Estimates for ideal, clean interfaces

formula; functional; remark; result
hexagonal MoS₂(0001)/hexagonal K₃Bi(0001) stack; estimated r²SCAN+rVV10; -; work of separation (WoS) 0.45 J/m²
Pm-3m LaCd(110) on I41/amd Sn(110); estimated r²SCAN+rVV10; -; work of separation (WoS) 1.86 J/m²
hexagonal NbN(101̄1)/tetragonal CoGa₃(111) stack; estimated r²SCAN+rVV10; -; work of separation (WoS) 3.07 J/m²
cubic MgPd(100)/tetragonal BaHI(001) stack; estimated r²SCAN+rVV10; this method failed a lab check: work of separation; work of separation (WoS) 0.76 J/m²
hexagonal YGa₂(0001)/orthorhombic Sr₂Si(100) stack; estimated r²SCAN+rVV10; this method failed a lab check: work of separation; work of separation (WoS) 1.31 J/m²
kesterite-type Cu₂ZnSnS₄(001)/cubic GaAs(100) stack; estimated r²SCAN+rVV10; -; work of separation (WoS) 2.43 J/m²
Fm-3m PbTe(100) on Fm-3m CdF2(111); estimated r²SCAN+rVV10; -; work of separation (WoS) 0.45 J/m²
B2 ThTe(110)/tetragonal AgAlS₂(110) stack; estimated r²SCAN+rVV10; this method failed a lab check: work of separation; work of separation (WoS) 1.14 J/m²
I-42d CaGeN2(001) on I-4 ZnAl2Se4(100); estimated r²SCAN+rVV10; -; work of separation (WoS) 1.47 J/m²
cubic LaRh₂(111)/trigonal MgAl₂C₂(0001) stack; estimated r²SCAN+rVV10; this method failed a lab check: work of separation; work of separation (WoS) 2.14 J/m²
Tl(0001) on a Ca-terminated CaZrO₃(010) substrate; estimated r²SCAN+rVV10; this method failed a lab check: a work of adhesion's change between two substrates; interfacial cleavage energy 0.57 J/m²
tetragonal Zr₃Te(100)/tetragonal Cu₂ZnGeSe₄(001) stack; estimated r²SCAN+rVV10; this method failed a lab check: work of separation; work of separation (WoS) 2.01 J/m²
monoclinic Ta₂Se₃(101̄)/cuprite Cu₂O(110) stack; estimated r²SCAN+rVV10; this method failed a lab check: work of separation; work of separation (WoS) 0.88 J/m²
Ir(001) on a PtCoO₂(011̄2) substrate; estimated r²SCAN+rVV10; this method has passed no lab check, and failed one on pairs that react; interfacial cleavage energy 3.09 J/m²
tetragonal XeIF₇(001)/tetragonal SmSF(001) stack; estimated r²SCAN+rVV10; -; work of separation (WoS) 0.35 J/m²
monoclinic Nb₂Se₃(101̄)/FeSi-type PdGa(110) stack; estimated r²SCAN+rVV10; -; work of separation (WoS) 0.98 J/m²
tetragonal MoB(001)/cubic Ar(111) stack; estimated r²SCAN+rVV10; this method failed a lab check: work of separation; work of separation (WoS) 0.26 J/m²
hexagonal close-packed Os(101̄1)/grossite CaAl₄O₇(110) stack; estimated r²SCAN+rVV10; this method failed a lab check: work of separation; work of separation (WoS) 1.94 J/m²
L12 VRh₃(110)/tetragonal Mo₂B(001) stack; estimated r²SCAN+rVV10; -; work of separation (WoS) 5.26 J/m²
body-centered cubic Mo(100)/orthorhombic PtGe₂(110) stack; estimated r²SCAN+rVV10; -; work of separation (WoS) 3.65 J/m²
Cmcm YGe(001) on P21/c MoO2(10-1); estimated r²SCAN+rVV10; -; work of separation (WoS) 1.85 J/m²
Tl(0001) on a WB(110) substrate; estimated r²SCAN+rVV10; this method has passed no lab check, and failed one on pairs that react; interfacial cleavage energy 1.46 J/m²
tetragonal CuInS₂(110)/orthorhombic LaScO₃(001) stack; estimated r²SCAN+rVV10; -; work of separation (WoS) 1.31 J/m²
D8m W₅Si₃(101)/trigonal SiO₂(011̄1) stack; estimated r²SCAN+rVV10; this method failed a lab check: work of separation; work of separation (WoS) 2.1 J/m²